Estimated by a model fitted to DFT

1. diamond, As atom at an interstitial site in charge state -1: ML-HSE06 kinetic barrier to long-range diffusion 4.72 eV
2. BN in P63/mmc, Co migration by the interstitial mechanism, hexagonal, charge 0: ML-r2SCAN long-range migration barrier 0.19 eV
3. germanium, Zn_Ge-O_i pair: ML-HSE06 Fermi-level-dependent binding energy at the valence band's top 0.21 eV
4. diamond cubic Si in Fd-3m, Pt replacing a Si atom paired with an extra, interstitial Mn atom: ML-estimated HSE06 complex binding energy, Pt_Si(0) + Mn_i(+2) → Pt_Si–Mn_i(+2) 0.9 eV
5. β-Si3N4, complex of a Ba atom occupying a Si site and a Mg atom occupying a Si site: ML-HSE06 binding energy (attraction positive) for Ba_Si(+2) + Mg_Si(0) → Ba_Si–Mg_Si(+2) 2.21 eV
6. zinc-blende CdTe, Na_Cd substitution next to a Ti atom occupying a Cd site: estimated HSE06 (remark: shallow levels aren't counted) thermodynamic charge transition level (+1/0) from the valence band 1.11 eV
7. HfZrO4 in Pc, Fe_Hf-N_O complex, an ordered alloy: estimated HSE06 (remark: shallow levels aren't counted) thermodynamic +3/+2 level above the valence band 1.52 eV
8. hexagonal La2O3 in P-3m1, nearest-neighbor pair of substitutional K on the La sublattice and Cd at a La site: estimated HSE06 (remark: shallow levels aren't counted) ε(0/-1) measured down from the conduction band edge 4.47 eV
9. monoclinic Ga2O3, nearest-neighbour configuration of Fe at a site normally held by Ga and substitutional Al on the Ga site: ML-predicted HSE06 binding energy when E_F lies at the conduction band's bottom 0.01 eV
10. orthorhombic NiSi, Mo on the Si site paired with a Si vacancy: ML-estimated r2SCAN kinetic barrier to long-range diffusion 1.82 eV
11. α-SnO, Cl at a site normally held by O immediately neighbouring a vacancy left by a missing O atom: ML-predicted HSE06 (remark: shallow levels aren't counted) position of the +3/+1 level above the VBM 0.09 eV
12. monoclinic HfO2, complex of the Li interstitial and the Li interstitial at nearest-neighbour separation: ML-predicted HSE06 (remark: shallow levels aren't counted) +2/0 ionization level above the VBM 4.99 eV